Surrogate-model predictions

At the estimated r²SCAN+rVV10 level, the PaAs(100) [Fm-3m]/AlGaAs2(001) [P-4m2] [zincblende (100)] interface (remark: this method failed a lab check: work of separation) shows a W_sep of 1.63 J m-2.
According to estimated r²SCAN+rVV10, the LaMg2(100) [Fd-3m]/MgF2(110) [P4_2/mnm] interface (remark: this method failed a lab check: work of separation) has a W_sep of 0.87 J m-2.
At the estimated r²SCAN+rVV10 level, P6/mmm TaB2(0001) on P63/mmc Ru(0001) shows a W_sep of 6.04 J m-2.
At the estimated r²SCAN+rVV10 level, the MoB2(10-11) [R-3m]/Mo2C(101) [Pbcn] interface shows a W_sep of 5.07 J m-2.